Calculated results with some random noise added

HfO2 [Pca21], nearest-neighbour pair of Ta substituting for Hf and the Y-on-Hf substitution
functional: approximate HSE06
(+1/0) level measured from the valence band maximum: 0.41 eV

zinc-blende GaAs, substitutional Mg on the Ga sublattice next to interstitial H
functional: approximate HSE06
binding energy (positive if they attract) (Mg_Ga(-1) + H_i(+1) → Mg_Ga–H_i(0)): 0.75 eV

monoclinic ZrO2, nearest-neighbour configuration of F on the O sublattice and F on the O sublattice
functional: approximate HSE06
energy gain upon F_O(+1) + F_O(+1) → F_O–F_O(+2): -0.16 eV

alpha-Ge, first-neighbour pair formed by the V_Ge defect and Si substituting for Ge
functional: approximate HSE06
reaction energy gain for Si_Ge(0) + v_Ge(-3) → Si_Ge–v_Ge(-3): 0.08 eV

β-Si3N4, Si_N-O_i pair
functional: approximate HSE06
remark: Si_N–O_i(+1) can rearrange into a lower defect; the host may rearrange around Si_N–O_i(+1); Si_N–O_i can rearrange into a lower defect
depth of the +1/-1 level below the CBM: 3.78 eV

2H-WSe2, nearest-neighbor pair of a V_W vacancy and a Nb atom occupying a W site
functional: approximate HSE06
-1/-2 transition level relative to the CBM (downward): 0.4 eV

anatase (TiO2), Y_Ti substitutional defect adjacent to a single Y atom replacing Ti
functional: approximate HSE06
binding energy evaluated at mid-gap: 0.06 eV

wurtzite AlN, S on N's site next to a vacancy of Al
functional: approximate HSE06
remark: S_N–v_Al can rearrange into a lower defect; v_Al can rearrange into a lower defect
stabilization energy of the pair in S_N(+1) + v_Al(0) → S_N–v_Al(+1): 1.96 eV

alpha-Al2O3 [R-3c], nearest-neighbour configuration of Ga on the Al sublattice and a single Al vacancy
functional: approximate HSE06
remark: Ga_Al–v_Al can rearrange into a lower defect
location of ε(-2/-3) above the valence band edge: 1.8 eV

diamond cubic Si [Fd-3m], nearest-neighbour pair of As at a site normally held by Si and the Cl_i defect
functional: approximate HSE06
binding energy (positive if they attract) (As_Si(+1) + Cl_i(+1) → As_Si–Cl_i(+2)): -0.2 eV

HfZrO4 [Pc], nearest-neighbour pair of La at a site normally held by Zr and Sr substituting for Hf, an ordered alloy
functional: approximate HSE06
Fermi-level-dependent binding energy at the conduction band's bottom: -0.05 eV

GaP [F-43m], interstitial Sn atom [0], zinc-blende
functional: approximate r2SCAN
activation energy for migration (in all three dimensions): 1.98 eV

crystalline InGaZnO4, with Ga and Zn ordered in rows, Al_Ga-F_i pair
functional: approximate HSE06
remark: Al_Ga–F_i can rearrange into a lower defect; F_i can rearrange into a lower defect
binding energy, neutral complex from neutral partners: 0.35 eV

rock-salt MgO, first-neighbour pair formed by a single Li atom replacing Mg and the Ga-on-Mg substitution
functional: approximate HSE06
energy lowering upon pairing, Ga_Mg(+1) + Li_Mg(0) → Ga_Mg–Li_Mg(+1): 0.54 eV

bulk 2H-MoS2, nearest-neighbor pair of Ti substituting for Mo and Se in place of one S atom
functional: approximate HSE06
reaction energy gain for Se_S(0) + Ti_Mo(-1) → Se_S–Ti_Mo(-1): -0.59 eV

2H-WS2 [P63/mmc], Nb_W substitution next to the tungsten vacancy
functional: approximate HSE06
binding energy (positive if they attract) (Nb_W(-1) + v_W(-1) → Nb_W–v_W(-2)): -0.17 eV

tetragonal SrTiO3 [I4/mcm], substitutional F on the O site immediately neighbouring an empty Ti lattice site
functional: approximate HSE06
remark: sensitive to the host's soft mode; the perfect host can distort, which the reference lacks; the host may rearrange around F_O–v_Ti(+1); F_O–v_Ti can rearrange into a lower defect
location of ε(+1/-3) above the valence band edge: 1.15 eV

4H-SiC, vacancy on the C sublattice paired with S occupying one C site at nearest-neighbour distance
functional: approximate HSE06
remark: S_C–v_C(+4) may not be converged
ε(+4/+3) − E_V: 0.42 eV

cubic BN, +1 state of mobile interstitial P
functional: approximate r2SCAN
remark: At the highest saddle the closed shell isn't the lowest electronic state
migration barrier (in all three dimensions): 3.98 eV

wurtzite ZnO [P63mc], V_O-V_Zn pair
functional: approximate HSE06
binding energy at E_F = the valence band's top: 1.38 eV

CdTe [F-43m], Ge migration by the interstitial mechanism, zinc-blende, charge +2
functional: approximate HSE06
migration barrier (in all three dimensions): 1.04 eV

bixbyite Sc2O3, V_O-V_Sc complex
functional: approximate HSE06
pair binding energy (v_O(+1) + v_Sc(-3) → v_O–v_Sc(-2)): 1.47 eV

wurtzite GaN, silicon at a gallium site beside cadmium in place of one gallium atom
functional: approximate HSE06
binding energy (positive if they attract) (between neutral defects): 3.34 eV

C [Fd-3m], one Al atom in place of a host C atom as a nearest neighbour of a single P atom replacing C
functional: approximate HSE06
binding energy for all-neutral constituents: 2.91 eV